Ba2Ta2O7 (space group Imma), (101) surface by an ML model of the study of adsorption in HSE06 (starting from r²SCAN's structures) => adsorption energy of OH by HSE06 1.18 eV
InAs2S4Cl (space group C2/m, #12) by ML-r²SCAN+rVV10 => hole mass 1.00 m_e